Estimates, from a fitted model

Columns: ML-estimated thermal conductivity [W/(cm K)]; ML-estimated bulk modulus [gigapascals]; ML-estimated Young's modulus E [GPa]
Si₂Bi₄Os₁₂Pd₂W: 0.055 220 200
K3HoSi2S7: 0.009 25 37
AlS: 0.12 32 53
Ca2In2Se2O11: 0.036 100 110
Na₈GeAs₄ (Fd3̄m): 0.014 28 34
BaGa₂SiTe₆: 0.0062 27 37
Rb₅Sn₂F₉: 0.008 20 25
BaNdScO₄: 0.021 130 170
Cd7As6O22: 0.043 90 90
AlTe: 0.079 28 37
Sr₃Y(LaO₃)₃: 0.014 100 130
CdZnSn₂As₄: 0.039 59 73
Mg₂P₂Sr: 0.069 55 100
GePbS2: 0.008 41 44
La₃O₄F: 0.041 120 140
Pr2Ti2O7: 0.018 170 220